# Surrogate-model predictions for known or invented materials (not simulated directly)

Formula & Symmetry & Method & Tensile surface stress τ averaged over in-plane directions [N/m] \\
\hline
(011)-oriented SrCu$_{2}$GaAl$_{2}$ surface & Cmcm, orthorhombic & ML-r²SCAN & 0.92 \\
(10-10)-oriented Zr$_{7}$Ru$_{3}$ surface & P6$_{3}$mc, hexagonal & ML-r²SCAN & 1.47 \\